Estimates, from a fitted model

For each compound: ML-estimated Debye temperature θ_D [K]; ML-estimated incompressibility [GPa]
titanium monochloride = 301 40
Mn$_{2}$Cl = 296 42
CsRb2BiF6 = 182 25
TbCr3Cl12 = 222 21
AuSnTi = 259 110
NiGe$_{4}$ = 339 100
GaTa$_{2}$O = 312 230
Li2SiAs2 = 315 42
Sn$_{0.41}$Ca$_{0.59}$Se = 246 47
DyTa2 = 171 110
Eu$_{5}$Si$_{4}$ = 239 46
Cs(MnSe)2 = 179 24
Ga2Sb2Si2OF2 = 214 30
GdSbTe = 225 64
Yb$_{0.9}$Fe$_{3.2}$Os$_{0.8}$Sb$_{12}$ = 280 90
TmSnAg2 intermetallic = 216 80
AgIrZnSe$_{3}$ = 193 72
CaAs$_{2}$Pt$_{2}$ = 210 110
Ca$_{3}$Bi$_{2}$Ge$_{3}$O$_{12}$ = 362 80
EuFe2As0.45P1.55 = 321 57
Ni$_{2}$Cr$_{6}$Y$_{5}$Ge$_{3}$C$_{7}$ = 429 140
Cr$_{2}$Ni$_{3}$B$_{2}$Pd$_{3}$O$_{15}$ = 399 100
Ga12Sr2Pd = 280 66
BeO2 = 968 160